Estimates from a network trained on simulations for real and hypothetical materials.

Ru2AlTe in P4/mmm, No. 123 by ML-r2SCAN => R at λ = 550 nm 50.6 %
CaRh3Fe2 in P6/mmm by ML-r2SCAN => R at λ = 550 nm 63.7 %